| Crystal | Symmetry | Theory | Result |
|---|---|---|---|
| BaGa2Co5Si3B2 | No. 62 | ML-r2SCAN | plasma frequency 2.23 eV |
| SrAgAuSn2 | No. 119 | ML-r2SCAN | plasma frequency 5.50 eV |
| Zr4Cu3Mn | No. 5 | ML-r2SCAN, from the Fermi surface | mean plasma frequency 2.15 eV |
| Sc7Ta8N16 | P-3m1 | ML-r2SCAN | plasma frequency 3.25 eV |
| La23AgAl72 | No. 187 | ML-r2SCAN | plasma frequency 2.29 eV |
| BiCuRuO6 | P42nm | ML-r2SCAN+U | plasma frequency 0.45 eV |
| Y2WMoSi2C | Cm | ML-r2SCAN | plasma frequency 2.36 eV |
| V6GaO8 | No. 225 | ML-r2SCAN | plasma frequency 1.48 eV |
| ZrTi2N | No. 131 | ML-r2SCAN | plasma frequency 3.35 eV |
| SrLaAgSb2 | No. 119 | ML-r2SCAN | plasma frequency 0.76 eV |
| DyMn2 | No. 227 | ML-r2SCAN, from the Fermi surface | mean plasma frequency 2.02 eV |
| Hf6MnTe2 | P-62m | ML-r2SCAN | plasma frequency 2.69 eV |
| Nb2V3Mn | R-3m | ML-r2SCAN | plasma frequency 3.53 eV |
| Ca6ZnGa5 | Cmmm | ML-r2SCAN | plasma frequency 5.44 eV |
| ordered Sr1.5Ca1.5Ga2 | No. 38 | ML-r2SCAN | plasma frequency 2.41 eV |
| CoNi2Pt | P4/mmm | ML-r2SCAN | plasma frequency 6.56 eV |
| Ag5Au4Sb | No. 2 | ML-r2SCAN | plasma frequency 5.60 eV |
| ordered Sr0.75Ca0.25FeO3 | No. 38 | ML-r2SCAN+U | plasma frequency 2.79 eV |
| Ta3WCo8 | No. 1 | ML-r2SCAN | plasma frequency 2.09 eV |
| Ta2InGa2V3 | No. 115 | ML-r2SCAN | plasma frequency 2.23 eV |
| Mn2Pd5Ge | No. 55 | ML-r2SCAN | plasma frequency 2.82 eV |
| Ca2Mg6In3 | No. 189 | ML-r2SCAN, from the Fermi surface | mean plasma frequency 3.98 eV |
| Zn3Co2Pd18Ru | No. 117 | ML-r2SCAN | plasma frequency 3.70 eV |
| Zr25Pd27Sn26 | No. 229 | ML-r2SCAN | plasma frequency 1.65 eV |